Estimates for ideal, clean interfaces

Task: estimate the estimated r2SCAN+rVV10 result for cubic TiRu(110) on rhombohedral Bi2Te2Se(0001) (remark: this method failed a lab check: work of separation).
Answer: ideal work of separation 1.7 J/m²

Q: What does estimated r2SCAN+rVV10 give for orthorhombic P2O5(100) on rhombohedral AlF3(10-14)?
A: The ideal work of separation is 0.84 J/m².

Q: What does estimated r2SCAN+rVV10 give for tetragonal Sn(101) on tetragonal FePt(101)?
A: The ideal work of separation is 2.62 J/m².

Q: What does estimated r2SCAN+rVV10 give for Zr(0001) deposited on BaF2(110) (remark: this method failed a lab check: a work of adhesion's change between two substrates)?
A: The ideal work of separation is 0.93 J/m².